La2Te3 (lanthanum telluride) (space group Pnma) by ML-r2SCAN, quasi-harmonic to first order => mean linear thermal expansion coefficient at 300 K from r2SCAN 12.9 10⁻⁶/K